Predictions of a model fitted to DFT for materials that may not exist

trigonal Mg2N8ScZr5 (P-3m1, #164) by ML-r²SCAN+rVV10 → bulk modulus 230 GPa
hexagonal B10H2Hf7 (P-6m2, #187) by ML-r²SCAN → bulk modulus 230 GPa
CdAlAsS (Pca21) by ML-r²SCAN+rVV10 → bulk modulus 68 GPa
triclinic Bi2Ga4O16Sn3 (P-1, #2) by ML-r²SCAN+rVV10 → bulk modulus 165 GPa
tetragonal CoCu11Ni4 (P4/mmm, #123) by ML-r²SCAN → bulk modulus 181 GPa
La8PbSb5 (I-4) by ML-r²SCAN+rVV10 → bulk modulus 56 GPa
triclinic BiO4Ti2 (P-1, #2) by ML-r²SCAN+U → bulk modulus 79 GPa
triclinic Bi5O9 (P-1, #2) by ML-r²SCAN+U → bulk modulus 76 GPa